Surrogate-model predictions

Calculations on a film of FePt(100) on MgAu(110) with ML-estimated r²SCAN+rVV10 yield an interfacial work of separation of 3.07 J/m².
Calculations on a film of NiGe(101) on Pt2Ge3(001) with ML-estimated r²SCAN+rVV10 yield an interfacial work of separation of 2.66 J/m².